Estimated by a model fitted to DFT

1. c-silicon, Se–Li defect pair (Se_Si–Li_i): surrogate hybrid DFT (HSE06) E_b ((Se_Si-Li_i)⁺ from Se_Si⁰ + Li_i⁺, energy released on pairing) 0.49 eV
2. hexagonal gallium nitride, Lu–N defect pair (Lu_Ga–N_i): surrogate hybrid DFT (HSE06) E_b ((Lu_Ga-N_i)³⁺ from Lu_Ga⁰ + N_i³⁺, energy released on pairing) 0.21 eV